Properties predicted by machine learning (not simulated directly):

[ML-r²SCAN] RaNi3O4 (space group I4/mmm), (100) surface: surface energy = 0.74 J/m2
[ML-r²SCAN+rVV10] Y2ZnNiSe5 (space group C2/m), (5 1 -1) surface: surface energy = 0.65 J/m2
[ML-r²SCAN+rVV10] La3Mg7Bi4 (space group C2/m), (0 0 1) surface: surface energy = 0.74 J/m2
[ML-r²SCAN] Mg6ZnSn (space group P63/mmc), (0001) surface: surface energy = 0.56 J/m2